Values estimated by a neural network for possibly hypothetical materials (not calculations)

crystalline Ni3Mo on amorphous Al2O3 | ML-DFT-r2SCAN (remark: a learned potential made the glass; this method failed a lab check) | effective work function 4.60 eV
Fr2CsTaTe4 (I-42m) | ML-DFT-HSE06 | estimated electronic band gap 2.19 eV
HfNiCo2 (Pmmn) | ML-DFT-r2SCAN | bulk modulus B_0 180 GPa
alpha-Pt12Si5, (001) facet | ML-DFT-r2SCAN | surface energy per unit area 1.51 J/m²